Task: estimate the ML-r2SCAN+rVV10 result for Y8Cd3In4P12S3 (space group P2, No. 3).
Answer: vibrational free energy (100 K) 31.4 meV/atom

Task: estimate the ML-r2SCAN+rVV10 result for GaAg3Sb2S6 (space group I-4, No. 82).
Answer: vibrational free energy (100 K) 23.2 meV/atom

Q: What does ML-r2SCAN give for Zr9Ni7Sb14 (space group Fm-3m, No. 225)?
A: The vibrational free energy (100 K) is 22.0 meV/atom.

Q: What does ML-r2SCAN+rVV10 give for Na2O (space group P2/c, No. 13)?
A: The vibrational free energy (100 K) is 43.1 meV/atom.

Task: estimate the ML-r2SCAN+rVV10 result for CsRb2Br2Cl (space group Fm-3m).
Answer: vibrational free energy (100 K) 0.6 meV/atom

Q: What does ML-r2SCAN give for LaSrB3O7 (space group Cmme)?
A: The vibrational free energy (100 K) is 100.5 meV/atom.

Task: estimate the ML-r2SCAN result for RbCa2Y3In2Te8 (space group C2/m).
Answer: vibrational free energy (100 K) 8.9 meV/atom

Q: What does ML-r2SCAN give for KBeAs (space group P63/mmc)?
A: The vibrational free energy (100 K) is 40.8 meV/atom.